Estimates, from a fitted model

Each compound, then its ML-estimated band gap [eV]
Sb2MoS6 (space group P-1): 1.34
BaNbO2P: 1.02
In1.96Mo0.04O3: 3.16
W0.9Mo0.1O3: 2.71
Zn0.95Ir0.05O: 3.08
CsLi2CoO3: 1.69
Cs2BaN2Cl10O16: 3.60
Cd2SnS4: 2.17
Co5O26P8Rb2: 3.98
Ta0.96V0.04CuS3: 1.02
K2PdSe6Te2: 1.43
KV2I0.9Cl2.1O13: 2.71
Ga4GeHg4Se12: 1.70
Li0.99Na0.01VCuO4: 2.18
AlCaHSn: 0.55
orthorhombic CuS4TaTl2 (space group Fddd): 2.13
Ba2P0.85Sb0.15O4: 4.18
La0.6Ho0.4SF: 2.64
CrCuN2: 0.83
In4N3P: 0.68
Al2Te1.37S1.63: 2.95
AlS8Ta4: 0.34
orthorhombic Ba0.95Sr0.05HgSe2 (space group Pmc2_1): 1.55
Ga0.1TePb0.9: 0.38